Estimates, from a fitted model

# ML-estimated Debye temperature Θ_D [K]; ML-estimated H_V [GPa]; ML-estimated formation enthalpy [eV/atom]; ML-estimated highest phonon frequency [wavenumbers]; ML-estimated melting temperature [K]
AlLaAs: 311 4.40 -1.11 339 1857
Ca7As4Ag2Se2O22: 377 4.20 -2.19 896 1394
Rb(NiAs)2: 202 2.89 -0.44 286 1216
V2Sc: 276 3.22 -0.02 303 1597
Au3Si: 160 3.00 -0.03 258 946
Fe4Al12La: 500 8.0 -0.33 406 1472
Pd2Tb2O7: 456 12.9 -2.14 654 1920
LaIn5Rh0.6O0.4: 217 1.95 -0.62 228 1266